{"compound": "Pt(111) on a LiGaO2(010) (β-NaFeO2 structure) substrate", "method": "ML-r²SCAN+rVV10", "remark": "this method failed a lab check", "work of separation W_sep [J/m^2]": 1.46}
{"compound": "OsFe4Br4 (110) surface", "space_group": "C2/c", "method": "ML-DFT-r2SCAN", "ionization energy [eV]": 4.83}
{"compound": "Fm-3m Cs2ZrCl6(111) on Fd-3m Bi2Ru2O7(111)", "method": "ML-r²SCAN+rVV10", "remark": "this method failed a lab check", "work of separation W_sep [J/m^2]": 0.41}
{"compound": "ZnYAlOxNy glass (Zn:Y:Al = 77:13:10, O:N = 83:17)", "method": "ML-DFT-r2SCAN", "remark": "a learned potential made the glass", "static dielectric constant ε0": 13.6}
{"compound": "Nb(110) on a Li2O(110) (antifluorite structure) substrate", "method": "ML-r²SCAN+rVV10 with HSE06 band edges", "n-type Schottky barrier height [eV]": 2.59}
{"compound": "Mg3La3Ca6N2", "space_group": "Pm-3m", "method": "ML-DFT-r2SCAN", "formation energy [eV/atom]": -0.47}
{"compound": "Ge0.96875Sn0.03125/InP on InP(001)", "method": "ML-HSE06+SOC", "remark": "this method failed a lab check", "VBO (Ge0.96875Sn0.03125 − InP) [eV]": 1.06}
{"compound": "P4/mmm NbRu(101) on P63/mmc MoSe2(0001)", "method": "ML-r²SCAN+rVV10 with HSE06 band edges", "remark": "this method failed a lab check", "n-type Schottky barrier height [eV]": 0.56}
{"compound": "Yb2Zr4P5", "space_group": "Cmcm", "method": "ML-DFT-r2SCAN", "bulk resistivity at room temperature [μΩ cm]": 67}
{"compound": "Hf4InSnC2", "space_group": "Immm", "method": "ML-DFT-r2SCAN", "G [GPa]": 94}
{"compound": "MgSiPoO6", "space_group": "P-31c", "system": "neutral missing oxygen atom (v_O), oxygen chemical potential at its upper limit", "method": "ML-DFT-r2SCAN", "E_form [eV]": 1.67}
{"compound": "junction between HgCdSe (62.5% Hg) and Hg0.1875Zn0.8125S0.0625Te0.9375, coherently strained to (001)-oriented ZnTe", "method": "ML-HSE06+SOC", "remark": "this method failed a lab check", "VBO (Hg0.625Cd0.375Se − Hg0.1875Zn0.8125S0.0625Te0.9375) [eV]": -0.40}